Ca4SnAs (R-3m)
functional: ML-r²SCAN
figure of merit ρ_0λ: 34.6 ×10⁻¹⁶ Ω m²

Y2MgAl3Sn6 (P-6m2)
functional: ML-r²SCAN
figure of merit ρ_0λ: 17.4 ×10⁻¹⁶ Ω m²

Ti2SiIrW2 (P1)
functional: ML-r²SCAN
figure of merit ρ_0λ: 20.4 ×10⁻¹⁶ Ω m²

NiIn₈Mn₃Zr₂₄ (P2₁/m)
functional: ML-r²SCAN
figure of merit ρ_0λ: 37.8 ×10⁻¹⁶ Ω m²

Zn₂PtMgCo₄ (R3̄m)
functional: ML-r²SCAN
figure of merit ρ_0λ: 11.9 ×10⁻¹⁶ Ω m²

SnGa₂Nb₃Ba₃Ge₃ (Cmcm)
functional: ML-r²SCAN
figure of merit ρ_0λ: 37.9 ×10⁻¹⁶ Ω m²

Pd₂IrY₃ (P4/mmm)
functional: ML-r²SCAN
figure of merit ρ_0λ: 11.7 ×10⁻¹⁶ Ω m²

AlTiZrHf (I4̄m2)
functional: ML-r²SCAN
figure of merit ρ_0λ: 16.9 ×10⁻¹⁶ Ω m²

GaMn₂Si (P4/mmm)
functional: ML-r²SCAN
figure of merit ρ_0λ: 14.7 ×10⁻¹⁶ Ω m²

ZnVGe₂ (P4/mmm)
functional: ML-r²SCAN
figure of merit ρ_0λ: 14.6 ×10⁻¹⁶ Ω m²

Sn₆Au₃La₂ (Cmcm)
functional: ML-r²SCAN
figure of merit ρ_0λ: 29.5 ×10⁻¹⁶ Ω m²

CoZnGd₆ (Pm3̄)
functional: ML-r²SCAN
figure of merit ρ_0λ: 29.9 ×10⁻¹⁶ Ω m²

Sn₂Rh₂Hf (P2₁/m)
functional: ML-r²SCAN
figure of merit ρ_0λ: 24.6 ×10⁻¹⁶ Ω m²

NiCoSrP₂ (I4̄m2)
functional: ML-r²SCAN
figure of merit ρ_0λ: 13.9 ×10⁻¹⁶ Ω m²

AlZn₃La₁₂ (P4/mmm)
functional: ML-r²SCAN
figure of merit ρ_0λ: 15.6 ×10⁻¹⁶ Ω m²

Au₃Pt₂₁Pd₈Mn₃₂ (Pm)
functional: ML-r²SCAN
figure of merit ρ_0λ: 28.5 ×10⁻¹⁶ Ω m²